Machine-learning estimates, not calculations

- cubic LaMg3(100) covered by cubic silver(100): estimated r²SCAN+rVV10 work of separation (WoS) 1.99 J/m^2